Surrogate-model predictions

estimated r²SCAN+rVV10 predicts that Zn(0001) in contact with NaF(110) (remark: this method failed a lab check: a work of adhesion's change between two substrates) has an interfacial work of separation of 0.53 J m⁻².
estimated r²SCAN+rVV10 gives AlB2(10-12)/CrO2(100) an interfacial work of separation of 3.23 J m⁻².
estimated r²SCAN+rVV10 gives P63/mcm Zr5Al3C(10-10) on Pnma LaLuO3(100) (remark: this method failed a lab check: work of separation) an interfacial work of separation of 1.93 J m⁻².
estimated r²SCAN+rVV10 gives SrMg2Sb2(10-11)/AlPO4(0001) an interfacial work of separation of 1.38 J m⁻².
estimated r²SCAN+rVV10 predicts that R-3m BaSiF6(11-20) on P63mc GaN(10-10) has an interfacial work of separation of 0.51 J m⁻².
estimated r²SCAN+rVV10 gives hexagonal CuAlO2(10-10)/RuP2(101) an interfacial work of separation of 1.06 J m⁻².
estimated r²SCAN+rVV10 predicts that Ni3B(010)/Co2B(101) has an interfacial work of separation of 4.88 J m⁻².
estimated r²SCAN+rVV10 gives TiTc(100)/MoB(001) an interfacial work of separation of 5.91 J m⁻².
estimated r²SCAN+rVV10 gives Zr5Al3C(10-10)/Bi2TeO5(100) (remark: this method failed a lab check: work of separation) an interfacial work of separation of 1.73 J m⁻².
estimated r²SCAN+rVV10 predicts that RuB2(110)/Sr2NI(0001) (remark: this method failed a lab check: work of separation) has an interfacial work of separation of 0.3 J m⁻².
estimated r²SCAN+rVV10 predicts that P4/nmm BiOBr(001) on Fm-3m LiF(100) has an interfacial work of separation of 0.22 J m⁻².
estimated r²SCAN+rVV10 gives FePt(001)/NbRu(111) an interfacial work of separation of 4.8 J m⁻².